Surrogate-model predictions for possibly hypothetical materials (not calculations):

Calculations on triclinic C₁₄H₂₈N₂O₁₂Mg [No. 2] with ML-r²SCAN yield a r²SCAN bandgap excluding SOC of 3.52 eV.